# Values estimated by a neural network for real and hypothetical materials (not calculations)

Formula & Space group & Theory & Predicted energy band gap [eV] \\
\hline
Sc$_{4}$Ti$_{2}$N$_{3}$S$_{3}$ & C2/c, #15 & ML-HSE06 & 0.00 \\
KBa2La2AgSe6 & Pnma & ML-HSE06 & 2.29 \\
Ge3(PS4)2 & Im-3 & ML-HSE06 & 2.79 \\
S$_{16}$H$_{15}$FO$_{4}$ & P-1, #2 & ML-HSE06 & 3.61 \\
KNaLiYAs$_{2}$ & P2$_{1}$, #4 & an ML model of an optimally tuned hybrid with spin-orbit coupling & 2.02 \\
Li2AgPO4 & Pmn21 & ML-HSE06 & 4.11 \\
MnV$_{2}$Si$_{2}$P$_{2}$N$_{2}$O$_{11}$ & C2, #5 & ML-HSE06 & 2.99 \\
K$_{2}$MgSiS$_{4}$ & I-42m, #121 & ML-HSEsol & 4.40 \\
Ag$_{2}$MgSnTe$_{4}$ & Pbam, #55 & ML-GW (G0W0@HSE06) & 1.03 \\
Lu$_{3}$GeBiO$_{9}$ & Cmc2$_{1}$, #36 & ML-HSE06 with spin-orbit coupling & 2.42 \\
KPu$_{2}$I$_{6}$ & P-31m, #162 & ML-HSE06 & 0.04 \\
Pd$_{7}$Se$_{2}$ & R3m, #160 & ML-HSE06 & 0.00 \\